# Estimates from a network trained on simulations for real and hypothetical materials (not simulated directly)

When a neutral vacancy on the Co sublattice in ZnCo2N2 [C2/m, monoclinic] is calculated with ML-r²SCAN, the total magnetic moment change ΔM upon vacancy formation is 1.513 μB.

When a neutral vacancy on the Pd sublattice in Pd8Si2As [C2/m, monoclinic] is calculated with ML-r²SCAN, the total magnetic moment change ΔM upon vacancy formation is 0.000 μB.